Within ML-r²SCAN, type-I clathrate Ga$_3$Ba$_4$Si$_{20}$ is found to have a vibrational free energy at 600 K of -111 meV atom⁻¹.
Within ML-r2SCAN+U, ScSiF$_7$ (Imma) is found to have a vibrational free energy at 600 K of -45 meV atom⁻¹.
Within ML-r²SCAN, weberite calcium pyroantimonate is found to have a vibrational free energy at 600 K of -42 meV atom⁻¹.
Within ML-r²SCAN, SrGa2O4 (Cc) is found to have a vibrational free energy at 600 K of -63 meV atom⁻¹.
Cr(OH)3 (P212121) was studied in ML-r²SCAN, where its vibrational free energy at 600 K equals 116 meV atom⁻¹.
Within ML-r²SCAN, CoAu (P4/mmm) is found to have a vibrational free energy at 600 K of -193 meV atom⁻¹.
Ta$_4$Ag$_3$LiO$_{12}$ (R3) was studied in ML-r2SCAN+U, where its vibrational free energy at 600 K equals -80 meV atom⁻¹.
PbRb$_2$K$_2$O$_4$ (C2/m) was studied in ML-r²SCAN, where its vibrational free energy at 600 K equals -152 meV atom⁻¹.
Within ML-r²SCAN, Nd6Zn23 (Fm-3m) is found to have a vibrational free energy at 600 K of -193 meV atom⁻¹.
LiNi2Au5F20 (C2/c) was studied in ML-r²SCAN, where its vibrational free energy at 600 K equals -95 meV atom⁻¹.
Within ML-r2SCAN+rVV10, Zr6H6N9K3O3 (P-62c) is found to have a vibrational free energy at 600 K of 16 meV atom⁻¹.
Within ML-r²SCAN, In2Ca (I4/mmm) is found to have a vibrational free energy at 600 K of -230 meV atom⁻¹.
NbSbO$_5$ (C2/c) was studied in ML-r²SCAN, where its vibrational free energy at 600 K equals -31 meV atom⁻¹.
magnesium selenide (MgSe) (P6$_3$mc) was studied in ML-r2SCAN+rVV10, where its vibrational free energy at 600 K equals -146 meV atom⁻¹.
Within ML-r²SCAN, GaBi3BSb3O12 (C2) is found to have a vibrational free energy at 600 K of -77 meV atom⁻¹.
Sr$_2$BSbTe$_5$ (Cmc2$_1$) was studied in ML-r2SCAN+rVV10, where its vibrational free energy at 600 K equals -215 meV atom⁻¹.
CdAg$_2$SiTe$_2$S$_2$ (C2) was studied in ML-r²SCAN, where its vibrational free energy at 600 K equals -199 meV atom⁻¹.
SnPd$_8$Si$_2$ (C2/m) was studied in ML-r²SCAN, where its vibrational free energy at 600 K equals -167 meV atom⁻¹.
Bi$_5$AgBa$_8$ (I$\bar{4}$) was studied in ML-r2SCAN+rVV10, where its vibrational free energy at 600 K equals -292 meV atom⁻¹.
AgNa$_4$K$_3$Se$_8$ (Imm2) was studied in ML-r²SCAN, where its vibrational free energy at 600 K equals -215 meV atom⁻¹.
Within ML-r²SCAN, BaAu2F8 (I422) is found to have a vibrational free energy at 600 K of -131 meV atom⁻¹.
Sn3TiO8 (P2/c) was studied in ML-r²SCAN, where its vibrational free energy at 600 K equals -28 meV atom⁻¹.
Within ML-r²SCAN, TiSiGe (F$\bar{4}$3m) is found to have a vibrational free energy at 600 K of -104 meV atom⁻¹.
NbInCd$_2$O$_6$ (P2$_1$/c) was studied in ML-r²SCAN, where its vibrational free energy at 600 K equals -78 meV atom⁻¹.
Au$_2$RuPa$_3$Sr$_9$F$_{52}$ (I422) was studied in ML-r²SCAN, where its vibrational free energy at 600 K equals -113 meV atom⁻¹.
FeNiO$_3$ (R3) was studied in ML-r2SCAN+U, where its vibrational free energy at 600 K equals -30 meV atom⁻¹.
Within ML-r²SCAN, lanthanum lutetium oxide (LaLuO$_3$) (P2$_1$/m) is found to have a vibrational free energy at 600 K of -87 meV atom⁻¹.
Within ML-r²SCAN, SmHo3Au4 (Pmma) is found to have a vibrational free energy at 600 K of -270 meV atom⁻¹.
Within ML-r²SCAN, ZnSrLi$_4$Si$_2$O$_8$ (P4/mmm) is found to have a vibrational free energy at 600 K of -13 meV atom⁻¹.
Within ML-r2SCAN+U, garnet-type Sc$_2$Ga$_3$La$_3$O$_{12}$ is found to have a vibrational free energy at 600 K of -51 meV atom⁻¹.
Zn2(SeO3)F2 (Pnma) was studied in ML-r²SCAN, where its vibrational free energy at 600 K equals -71 meV atom⁻¹.
CoCa$_4$O$_6$ (R$\bar{3}$c) was studied in ML-r2SCAN+U, where its vibrational free energy at 600 K equals -47 meV atom⁻¹.